# Machine-learning estimates for possibly hypothetical materials

Er₂SiS₅ (space group No. 15) | ML-HSE (remark: without LO-TO splitting) | highest Γ-point phonon frequency 586 cm⁻¹
BeMnInS₄ (space group No. 74) | ML-r²SCAN (remark: without LO-TO splitting) | highest Γ-point phonon frequency 486 cm⁻¹
C₄H₇FN₂K₂O₄S (space group No. 74) | ML-r2SCAN+rVV10 (remark: without LO-TO splitting) | highest Γ-point phonon frequency 3621 cm⁻¹
Sc₃Ga₅O₁₂ (space group No. 8) | ML-r²SCAN (remark: without LO-TO splitting) | highest Γ-point phonon frequency 763 cm⁻¹
AgScZrS₄ (space group No. 74) | ML-r²SCAN (remark: without LO-TO splitting) | highest Γ-point phonon frequency 366 cm⁻¹
Cd5(AsO4)3F (space group P-1) | ML-r²SCAN (remark: without LO-TO splitting) | highest Γ-point phonon frequency 869 cm⁻¹
SrCo₅Pd₈Au₄S₂ (space group No. 5) | ML-r²SCAN (remark: without LO-TO splitting) | highest Γ-point phonon frequency 351 cm⁻¹
barium bromate (Ba(BrO₃)₂) (space group No. 15) | ML-r²SCAN (remark: without LO-TO splitting) | highest Γ-point phonon frequency 850 cm⁻¹
LiB₂HO₃ (space group No. 148) | ML-r²SCAN (remark: without LO-TO splitting) | highest Γ-point phonon frequency 2385 cm⁻¹
PbVF₇ (space group No. 11) | ML-PBE0 (remark: without LO-TO splitting) | highest Γ-point phonon frequency 727 cm⁻¹
Hf3Sc3NbO13 (space group P42nm) | ML-r²SCAN (remark: without LO-TO splitting) | highest Γ-point phonon frequency 802 cm⁻¹
ScCdInW₆S₁₈ (space group No. 1) | ML-r²SCAN (remark: without LO-TO splitting) | highest Γ-point phonon frequency 461 cm⁻¹